These calculated values have been blurred a little, so none is exact.

Question: For the AlAs0.875P0.125/In0.125Al0.3125Ga0.5625As0.6875P0.3125 heterojunction, (001) orientation, at the in-plane lattice constant of GaAs, what is the valence band lineup (AlAs0.875P0.125 measured from In0.125Al0.3125Ga0.5625As0.6875P0.3125) in approximate HSE06 + spin-orbit coupling? Answer: about -0.1 eV.
Evaluating the valence band lineup (GaSb measured from In0.0625Al0.4375Ga0.5Sb) for GaSb/In0.0625Al0.4375Ga0.5Sb on InAs(001) with approximate HSE06 + spin-orbit coupling gives 0.10 eV.
We consider CdTe/Hg0.5625Cd0.4375Te on CdTe(110), for which the approximate HSE06 + spin-orbit coupling valence band lineup (CdTe measured from Hg0.5625Cd0.4375Te) is 0.0 eV.
With approximate HSE06 + spin-orbit coupling, the valence band lineup (AlP measured from GaP) for the AlP/GaP heterojunction, (110) orientation, at the in-plane lattice constant of GaP is -0.48 eV.
Here the valence band lineup (In0.5Al0.5Sb measured from In0.1875Al0.6875Ga0.125Sb) for the In0.5Al0.5Sb/In0.1875Al0.6875Ga0.125Sb heterojunction, (001) orientation, at the in-plane lattice constant of In0.5625Ga0.4375Sb is given by approximate HSE06 + spin-orbit coupling as 0.02 eV.
Method: approximate HSE06 + spin-orbit coupling; property: valence band lineup (MgTe measured from Hg0.4375Mg0.5625Te); structure: the MgTe/Hg0.4375Mg0.5625Te heterojunction, (110) orientation, at the in-plane lattice constant of CdTe; value: about -0.35 eV.
The entry for the Al0.25Ga0.75As0.9375P0.0625/GaAs heterojunction, (001) orientation, at the in-plane lattice constant of GaAs records the approximate HSE06 + spin-orbit coupling valence band lineup (Al0.25Ga0.75As0.9375P0.0625 measured from GaAs) as about -0.15 eV.
In the approximate HSE06 + spin-orbit coupling description of the In0.75Al0.25P/GaAs0.875P0.125 heterojunction, (001) orientation, at the in-plane lattice constant of GaAs, the valence band lineup (In0.75Al0.25P measured from GaAs0.875P0.125) is -0.47 eV.
Next is the In0.5625Al0.4375Sb/In0.125Ga0.875Sb heterojunction, (001) orientation, at the in-plane lattice constant of AlSb, where approximate HSE06 + spin-orbit coupling puts the valence band lineup (In0.5625Al0.4375Sb measured from In0.125Ga0.875Sb) at -0.12 eV.
With the approximate HSE06 + spin-orbit coupling functional, the valence band lineup (InP measured from In0.1875Al0.8125As) for the InP/In0.1875Al0.8125As heterojunction, (110) orientation, at the in-plane lattice constant of InP works out to -0.12 eV.
If approximate HSE06 + spin-orbit coupling is used for the InAs0.6875P0.3125/InP heterojunction, (001) orientation, at the in-plane lattice constant of InP, the resulting valence band lineup (InAs0.6875P0.3125 measured from InP) is about 0.3 eV.
